A fitted model's guesses for materials that may not exist:

Calculations on triclinic IrAl5Cr2O12 [P-1] with ML-GW (G0W0 from r²SCAN) yield a predicted energy band gap of 3.49 eV.
Calculations on monoclinic Ag2In2O [C2/m] with ML-HSE06 hybrid DFT yield a predicted energy band gap of 0.00 eV.
Calculations on triclinic Ag4Li3NaCs8Te8 [P-1] with ML-HSE06 hybrid DFT yield a predicted energy band gap of 2.26 eV.
Calculations on triclinic Bi4CoMn3Ca8O24 [P1] with ML-HSE06 hybrid DFT yield a predicted energy band gap of 1.51 eV.
With ML-HSE06 hybrid DFT, we obtain for monoclinic NpBa2K3Se6 [C2/m] a predicted energy band gap of 1.34 eV.
Calculations on monoclinic Rh3Ra4O10 [P21/c] with ML-HSE06 hybrid DFT yield a predicted energy band gap of 0.92 eV.
Calculations on monoclinic PaTlI6 [C2/m] with ML-HSE06 hybrid DFT yield a predicted energy band gap of 2.18 eV.
Calculations on Pt2GeSe4 [I41/amd] with ML-HSE06 hybrid DFT yield a predicted energy band gap of 0.31 eV.
With ML-HSE06 hybrid DFT, we obtain for orthorhombic PtCoBi2O8 [Cmmm] a predicted energy band gap of 0.00 eV.
Calculations on orthorhombic AsPO5 [P212121] with ML-DD-RSH-CAM with spin-orbit coupling yield a predicted energy band gap of 6.88 eV.
With ML-HSE06 hybrid DFT, we obtain for Y3Bi(BO3)4 [R3] a predicted energy band gap of 5.42 eV.
Calculations on monoclinic Pt2AgSe3 [C2/m] with ML-GW (G0W0 from r²SCAN) yield a predicted energy band gap of 0.39 eV.
With ML-HSE06 hybrid DFT, we obtain for V2O4(SO4) [Pnma] a predicted energy band gap of 2.79 eV.
Calculations on Na3LaB2F7 [P2/c] with ML-HSE06 hybrid DFT yield a predicted energy band gap of 1.05 eV.
Calculations on tetragonal Ga2BeHg3Cu2Te8 [P-4] with ML-HSE06 hybrid DFT yield a predicted energy band gap of 1.12 eV.
Calculations on monoclinic NiMgP2O7 [Cc] with ML-HSE06 hybrid DFT yield a predicted energy band gap of 5.52 eV.
Calculations on trigonal Gd2SiAt2 [P-3m1] with ML-HSE06 hybrid DFT yield a predicted energy band gap of 0.34 eV.
Calculations on rhombohedral Si13Sn39Ge8 [R3] with ML-HSE06 hybrid DFT yield a predicted energy band gap of 0.64 eV.
With ML-HSE06 hybrid DFT, we obtain for monoclinic Y6CSe5 [C2/m] a predicted energy band gap of 0.00 eV.
Calculations on trigonal GaZnAgF6 [P-31c] with ML-HSE06 hybrid DFT yield a predicted energy band gap of 4.18 eV.
Calculations on KW2Se6 [Amm2] with ML-HSE06 hybrid DFT yield a predicted energy band gap of 0.64 eV.
With ML-HSE06 hybrid DFT, we obtain for tetragonal VSb2Ru3O12 [I41/amd] a predicted energy band gap of 0.06 eV.
Calculations on triclinic AgCa2O3 [P-1] with ML-HSE06 hybrid DFT yield a predicted energy band gap of 1.26 eV.
With ML-HSE06 hybrid DFT, we obtain for Sr2Ti2Nb2Te2O17 [P23] a predicted energy band gap of 4.28 eV.
Calculations on orthorhombic ZnMg4O5 [Pmm2] with ML-HSE06 hybrid DFT yield a predicted energy band gap of 4.27 eV.
Calculations on Zr6P2S [C2/m] with ML-HSE06 hybrid DFT yield a predicted energy band gap of 0.00 eV.
With ML-HSE06 hybrid DFT, we obtain for tetragonal W6Zr3Sr8Ba4O36 [P-4m2] a predicted energy band gap of 3.76 eV.
Calculations on monoclinic Sc4O9P2 [P21/c] with ML-HSE06 hybrid DFT yield a predicted energy band gap of 4.15 eV.
Calculations on orthorhombic Cd3CaS4 [Pmn21] with ML-HSE06 hybrid DFT yield a predicted energy band gap of 2.81 eV.
With ML-HSE06 hybrid DFT, we obtain for orthorhombic HgMn3O4 [Pmn21] a predicted energy band gap of 0.87 eV.
Calculations on Ba2Ir3CrSn4 [P-4m2] with ML-HSE06 hybrid DFT yield a predicted energy band gap of 0.00 eV.
Calculations on rhombohedral PtPdAc16Se8S6 [R-3m] with ML-HSE06 hybrid DFT yield a predicted energy band gap of 0.00 eV.